Estimated by a model fitted to DFT

In2O3 (Ia-3), vacancy-mediated Mn diffusion, bixbyite, on In's site, paired with a vacancy of In, charge +1 by ML-estimated r2SCAN → migration barrier 2.63 eV
cubic BN, V_B defect and Mg substituting for B side by side by ML-predicted HSE06 → binding energy in the neutral charge state 2.29 eV
ZrSiO4 (I41/amd), vacancy on the Si sublattice and Sc on the Si sublattice on neighbouring sites by ML-estimated HSE06 → complex binding energy with E_F at mid-gap -0.68 eV
ZrO2 (P42/nmc), C interstitial [+4], tetragonal by ML-r2SCAN → energy barrier for diffusion (excluding formation) 1.45 eV